Machine-learning estimates for possibly hypothetical materials (not simulated directly):

Cs14 Fe4 Mn2 Na28 S27 (P-3)
functional: ML-r²SCAN+U shifted to the HSE06 gap
birefringence at a wavelength of 589 nm: 0.0238

Br1 H2 O6 Rb1 Te2 Zn1 (P2/c)
functional: ML-r²SCAN shifted to the HSE06 gap
birefringence at a wavelength of 589 nm: 0.104